Approximate values from a learned model for real and hypothetical materials (not simulated directly):

Crystal  Theory  Remark  Result
LaGe/AlGaAs$_{2}$ (001) Schottky junction  ML-r2SCAN with HSE06 band edges  this method failed a lab check  electron Schottky barrier 0.57 eV
Si0.15625Ge0.84375/Si0.625Ge0.375 on Si0.75Ge0.25(001)  ML-HSE06+SOC  this method failed a lab check  conduction band offset of Si$_{0.625}$Ge$_{0.375}$ with respect to Si$_{0.15625}$Ge$_{0.84375}$ -0.19 eV
In$_{0.5625}$Ga$_{0.4375}$As$_{0.6875}$Sb$_{0.3125}$/InAsP (P fraction 0.5) heterojunction, (001) orientation, at the in-plane lattice constant of InP  ML-HSE06+SOC  this method failed a lab check  valence band offset of In$_{0.5625}$Ga$_{0.4375}$As$_{0.6875}$Sb$_{0.3125}$ with respect to InAs$_{0.5}$P$_{0.5}$ 0.55 eV
La$_{0.5}$Bi$_{0.5}$LuO$_{3}$/Sr$_{0.5}$Pb$_{0.5}$ZrO$_{3}$ heterojunction, (001) orientation, at the in-plane lattice constant of PbHfO$_{3}$  an ML model of a dielectric-dependent hybrid+SOC  this method failed a lab check  conduction band offset of Sr$_{0.5}$Pb$_{0.5}$ZrO$_{3}$ with respect to La$_{0.5}$Bi$_{0.5}$LuO$_{3}$ 0.40 eV